Estimates for ideal, clean interfaces

Q: What does ML-estimated r2SCAN+rVV10 give for fcc Cu(110) on a cubic NbC(100) substrate?
A: The work of separation is 2.24 J/m².

Task: estimate the ML-estimated r2SCAN+rVV10 result for hexagonal Zr₅Al₃C(0001) on a β-YSF(0001) substrate (remark: this method failed a lab check: work of separation).
Answer: work of separation 1.44 J/m²